Ba3Rh7P2 (R-3m) by ML-r²SCAN -> plasma frequency 3.12 eV
O₆Sb₃Y(010) (Cmc2₁, No. 36) by ML-r²SCAN -> E_vac − E_VBM 5.92 eV
β-Al0.75In0.25GaO3/β-Al1.5Ga0.5O3 on β-Ga2O3(−201) by an ML model of a dielectric-dependent hybrid with spin–orbit coupling (remark: this method failed a lab check) -> VBM of β-Al₀.₇₅In₀.₂₅GaO₃ relative to β-Al₁.₅Ga₀.₅O₃ 0.42 eV
Fr2KScCl6 (Fm-3m) by ML-HSE -> predicted band gap 5.76 eV
ScB₁₂–Si (110) interface by ML-r²SCAN with HSE06 band edges (remark: this method failed a lab check) -> Schottky barrier Φn 0.45 eV
Ba₂CuTe₃(011) (P1, No. 1) by ML-r²SCAN -> surface energy 0.30 J/m^2
scandium oxysulphide (P6₃/mmc, No. 194), S self-interstitial (Sᵢ), in the growth regime where the defect forms most readily by ML-r²SCAN with HSE06 band edges (remark: further charges may be stable) -> defect formation energy at mid-gap 4.43 eV
Ti₂Pd₃–6H-SiC (0001̄) interface by ML-r²SCAN with HSE06 band edges (remark: this method failed a lab check) -> Schottky barrier Φn 1.20 eV